Estimates from a network trained on simulations for materials that may not exist.

compound	space group	method	high-frequency dielectric constant ε_∞
Sr2InSbO6	P21/c	ML-r2SCAN meta-GGA	3.9